Predictions of a model fitted to DFT (not calculations).

* Rh₂Ba₆Se (R3̄): ML-DFT (r2SCAN) formation energy -0.6 eV per atom
* GaCsOF₂(010) (Pbcm): ML-DFT (r2SCAN) ionization potential 5.8 eV
* Rh2PtSnBi2 (P63/mmc): ML-r2SCAN+rVV10 plasma frequency 5.1 eV
* β-Al₀.₇₅Ga₁.₂₅O₃/β-Al₀.₇₅In₀.₂₅GaO₃ heterostructure on β-AlGaO₃(001): an ML model of a dielectric-dependent hybrid + SOC (remark: this method failed a lab check) electron barrier from the first layer into the second -0.3 eV
* Rh₄Ir₃Co₅Mn₃Sc₆ (P4/mmm): ML-DFT (r2SCAN) formation energy -0.6 eV per atom
* InZn₃CuS₅ (P1), Sn dopant on an In site, in the growth environment that most promotes this defect: ML-r2SCAN with HSE06 band edges (remark: further charges may be stable) formation energy with Fermi level in mid gap 0.6 eV
* NiAl(110) (Pm3̄m) on top of InSe(0001) (P6₃/mmc): ML-r2SCAN+rVV10 with HSE06 band edges (remark: this method failed a lab check) electron barrier 0.0 eV
* MnOSe (P2₁/c): ML-DFT (r2SCAN) (remark: without LO-TO splitting) highest zone-center phonon frequency 544 cm⁻¹
* Rb₂HgO₂(001) (I4/mmm)/NiCl₂(0001) (R3̄m) interface: ML-r2SCAN+rVV10 (remark: this method failed a lab check) work of separation 0.3 J/m²
* AgTbS2 (Pnma): ML-r2SCANh (remark: without LO-TO splitting) highest zone-center phonon frequency 345 cm⁻¹
* SnBe₂GeAs₄ (I4̄): ML-DFT (r2SCAN) mean lattice thermal conductivity with one isotope of each element at 300 K by the Boltzmann equation in r2SCAN 31 W/(m K)
* Zn₂TeS (R3m), S self-interstitial: ML-hybrid DFT (HSE06) (remark: further charges may be stable) transition level above valence band (+1/0) 0.0 eV
* V₅O₄ (F4̄3m): ML-r2SCAN+rVV10 estimated band gap 0.0 eV
* PdFeSi (P4/nmm): ML-r2SCAN, quasi-harmonic to first order mean linear thermal expansion at 300 K by r2SCAN 12 10⁻⁶/K
* WSc₂O₆ (P4₂/mnm), Hf dopant on a Sc site: ML-r2SCAN with HSE06 band edges (remark: further charges may be stable) transition level above valence band (0/-1) 3.7 eV
* Mg₄GeN₄ (P1̄): ML-DFT (r2SCAN) mean electron effective mass 0.25 electron masses